Output of a DFT surrogate (not first-principles results):

Ge vacancy in BaGa2Ge2O8 (C2/c) (in the growth that favours it most) was studied in ML-r²SCAN with HSE06 band edges (remark: further charges may be stable), where its midgap formation energy equals 5.83 eV.
Within ML-r²SCAN+rVV10 with HSE06 band edges, Sb substituting for Sn in PbSnTe₂ (#160) (growth conditions giving the lowest defect formation energy) (remark: further charges may be stable) is found to have a midgap formation energy of 0.30 eV.